Estimates, from a fitted model

Columns: ML-estimated workfunction [electronvolts]; ML-estimated volume per atom [Å³]
PtI: 4.75 26.6
YbNdS3: 4.44 22.7
Mg2GaCuS4: 5.26 20.5
Nb1.07S1.95Te0.05: 5.88 19.50
Ba2SnGe2: 2.70 31.4
Zn0.03Hg0.97Bi2Se4: 5.31 28.0
Lu3Zr5Sn3: 3.69 23.6
SbSeF: 5.31 22.5
BiS3: 4.82 23.8
Ba0.8Cu0.2Rh2: 2.77 19.03
NbNiO3: 5.05 10.80
Cs2Gd2Sb2Se9: 4.10 31.4
HfC0.697Sb0.123: 3.88 14.57
CsPd5 (#191): 3.43 19.33
Cu0.83Fe0.17: 4.59 11.96
Ni3Mo10As8P18: 4.91 15.18